{"formula": "hexagonal SrAgP(101̄0) on top of δ-Ni₂Si(001)", "xc": "ML-r²SCAN+rVV10", "remark": "this method failed a lab check", "work per unit area to separate the interface into two free surfaces [J m-2]": 1.90}
{"formula": "Nb₂CZn(101̄2)", "sg": "P6₃/mmc, no. 194", "xc": "ML-DFT-PBEsol", "surface formation energy [J m-2]": 2.39}
{"formula": "La₅Dy₃TcAg₆Sn₇", "sg": "P3m1, no. 156", "xc": "ML-r²SCAN+rVV10", "formation energy [eV/atom]": -0.62}
{"formula": "CoPd₁₅Se₁₆", "sg": "Fmm2, no. 42", "xc": "ML-DFT (r2SCAN)", "predicted electronic band gap [eV]": 0.00}
{"formula": "MgW₆Se₈(001)", "sg": "P1̄, no. 2", "xc": "ML-DFT (r2SCAN)", "surface formation energy [J m-2]": 0.32}
{"formula": "Cs₂Ni₃₃Ge₁₅(110)", "sg": "P4/mmm, no. 123", "xc": "ML-r²SCAN+rVV10", "work function φ [eV]": 3.86}
{"formula": "Li3AlF6", "sg": "P21", "case": "(012) surface, from the bulk band edges", "xc": "ML-DFT (r2SCAN)", "E_vac − E_VBM [eV]": 9.51}
{"formula": "V₂O₅", "sg": "P2₁2₁2₁, no. 19", "case": "vanadium self-interstitial", "xc": "ML-DD-RSH-CAM", "remark": "further charges may be stable", "ε(+/0) − E_v [eV]": 3.18}
{"formula": "a-Ge–As–Se (9 at.% Ge, 57 at.% As and 34 at.% Se)", "xc": "an ML model of a learned potential", "density [g/cm³]": 4.36}
{"formula": "CaSi₂O₅(101̄)", "sg": "C2/c, no. 15", "xc": "ML-DFT (r2SCAN)", "surface formation energy [J m-2]": 0.91}
{"formula": "MoNiPt₂(112)", "sg": "I4/mmm, no. 139", "xc": "ML-RPBE", "ΔE_ads(CO) at the RPBE level [eV]": -1.47}
{"formula": "ScFe₂BAs", "sg": "Cmcm, no. 63", "xc": "ML-DFT (r2SCAN)", "plasma energy ħω_p [eV]": 2.23}
{"formula": "bcc Cr", "case": "Bi in dilute solid solution", "xc": "ML-DFT (r2SCAN)", "E_sol relative to the pure solute element [eV]": 2.97}
{"formula": "ZnInAlSe4", "sg": "I-4", "xc": "ML-hybrid DFT (HSE06)", "predicted electronic band gap [eV]": 2.50}
{"formula": "orthorhombic FeSe₂(101) contacted by cubic RuAl(110)", "xc": "ML-r²SCAN+rVV10 with HSE06 band edges", "remark": "this method failed a lab check", "n-type Schottky barrier height [eV]": 1.03}
{"formula": "TiSi₂O₆(110)", "sg": "C2/c, no. 15", "case": "from the bulk band edges", "xc": "ML-hybrid DFT (HSE06)", "E_vac − E_VBM [eV]": 8.58}
{"formula": "Ba₂Pt₃O₈", "sg": "Cm, no. 8", "xc": "ML-DFT (r2SCAN)", "ε(0)": 11.2}
{"formula": "monolayer phosphorene on Os(10-10)", "xc": "ML-r²SCAN+rVV10 with HSE06 band edges", "remark": "this method failed a lab check", "n-type Schottky barrier height [eV]": 0.59}
{"formula": "a-Si₀.₆₄Y₀.₂₄P₀.₁₂Ox", "xc": "ML-r²SCAN with HSE06's shift", "remark": "a learned potential made the glass; this method failed a lab check", "predicted Tauc optical gap [eV]": 6.77}
{"formula": "ZnF₂", "sg": "I4̄2d, no. 122", "xc": "ML-hybrid DFT (HSE06)", "formation energy [eV/atom]": -2.44}
{"formula": "Hf₂NiPdGe₂", "sg": "P4̄m2, no. 115", "case": "interchange of one Pd atom and one Ni atom, charge: 0", "xc": "ML-DFT (r2SCAN)", "energy required to interchange two atoms on nearby lattice sites [eV]": 0.24}
{"formula": "Sc₇Ni₃P₃S₅", "sg": "R3m, no. 160", "xc": "ML-hybrid DFT (HSE06)", "predicted electronic band gap [eV]": 0.00}
{"formula": "a-Sn-K-O-N (cation ratio Sn:K = 56:44, N/(N+O) = 0.11)", "xc": "ML-r²SCAN with HSE06's shift", "remark": "a learned potential made the glass; this method failed a lab check", "predicted Tauc optical gap [eV]": 2.49}
{"formula": "KSc₂Cu₃Se₅", "sg": "Cmcm, no. 63", "xc": "ML-DFT (r2SCAN)", "K_0 [GPa]": 56}